Rough figures, taken from calculations and perturbed at random.

For cubic strontium chloride (110) covered by cubic rubidium germanium iodide (110), the approximate r2SCAN+rVV10 with HSE06 band edges conduction band offset (RbGeI3 relative to SrCl2) is -3.70 eV.
As for a vacant Ge site next to Si on the Ge site (Va_Ge–Si_Ge) in rutile GeO2 (P42/mnm) (remark: Si_Ge–v_Ge can rearrange into a lower defect; v_Ge can rearrange into a lower defect), the pair binding energy (positive if bound) for (Si_Ge-Va_Ge)′′′ from Si_Ge× + Va_Ge′′′ with approximate r²SCAN comes out at -0.28 eV.
Next is tin substituted for aluminum or gallium at the interface between Al0.25Ga0.75N and the GaN(0001) substrate (2D concentration of 2.85×10¹⁴ atoms per cm²), where approximate r²SCAN puts the ΔE vs. main interface site (Ga site, GaN atomic layer 1) at 0.0 eV.
Question: For Ta_i diffusion in GaN (q=+3) (remark: In r2SCAN a form with the displaced host atom further from the guest, or the host further rearranged, lies up to 0.2 eV below the lowest compact form), what is the 3D migration energy Em (upper bound) in approximate r²SCAN? Answer: about 1.8 eV.
Density functional theory with approximate r²SCAN puts the (-2/-1) defect level above the top of the valence band for Al on Y's site next to Si on Y's site in cubic Y2O3 (Ia-3) (remark: some electrons of Al_Y–Si_Y(-2) may be the host's own) at about 4.54 eV.
Approximate HSE | H at an interstitial site next to Nb on the Zr site (H_i–Nb_Zr) in monoclinic ZrO2 | pair binding energy (positive if bound) for Fermi energy at the conduction band edge | about -0.37 eV
The segregation energy from bulk In0.25Ga0.75N obtained with approximate r²SCAN for scandium substituted for gallium or indium at the interface between In0.25Ga0.75N and the GaN(0001) substrate (2D concentration of 0.95×10¹⁴ atoms per cm²) (remark: a nearly equal site gives another shift) is about 0.0 eV.
With exchange and correlation described by approximate r²SCAN, the ΔE_seg (bulk Ge → interface) for Al in place of Ge at the interface of GaAs on Ge(001) (1.55×10¹⁴ per cm²) is -0.75 eV.
In this work, the conduction band offset (HfSe3 relative to HfGeTe4) for orthorhombic HfGeTe4(010) covered by monoclinic hafnium triselenide (101) at the approximate r2SCAN+rVV10 with HSE06 band edges level is 0.06 eV.
